Machine-learning estimates.

When Mg9Ti5Al16Zn24Cu6 (P3m1) is calculated with ML-r2SCAN meta-GGA, the ħω_p is 2.85 eV.
When Mg on In's site in In7AlP8 (F-43m) is calculated with ML-HSE06 hybrid DFT (remark: further charges may be stable), the trap level Et − Ev (0/-1) is 0.05 eV.
When triclinic CPt₃Te (101) (P1̄, no. 2) is calculated with ML-RPBE, the DFT-RPBE adsorption energy E_ads of N is 0.96 eV.
When C16H14SrN4O2Se2 (P21/c) is calculated with ML-HSE06 hybrid DFT, the estimated band gap is 3.31 eV.
When Va_Ta in monoclinic BaGaO₅Ta (C2/c, no. 15) (in the growth that favours it most) is calculated with ML-r²SCAN with HSE06 band edges (remark: further charges may be stable), the defect formation energy with EF halfway between the VBM and CBM is 5.83 eV.
We ran ML-r²SCAN with HSE06 band edges on Sc on Ga's site in GaN (P63mc) (remark: further charges may be stable) and found that its trap level Et − Ev (+1/0) is 0.01 eV.
When melt-quenched amorphous Ge₂₄S₃₅Se₁₀Te₃₁ is calculated with ML-r²SCAN+rVV10 (remark: a learned potential made the glass), the modulus of elasticity in tension is 16.8 GPa.
When amorphous Si63Pd19Sr18 oxynitride with 34% N is calculated with an ML model of a learned potential, the density is 3.39 g/cm³.